Machine-learning estimates, not calculations

Be(0001) deposited on RuO₂(110) by estimated r2SCAN+rVV10 (remark: this method has passed no lab check, and failed one on pairs that react) => interfacial cleavage energy 3.9 J/m²
Pm-3m ThRh3(110) on Cmcm SrSn(001) by estimated r2SCAN+rVV10 => work of separation (WoS) 2.6 J/m²
Pmmn CuTe(001) on P6/mmm AlB2(0001) by estimated r2SCAN+rVV10 => work of separation (WoS) 0.4 J/m²
NbAs(103) [I4₁md] grown on Nb(100) [Im3̄m] by estimated r2SCAN+rVV10 => work of separation (WoS) 3.6 J/m²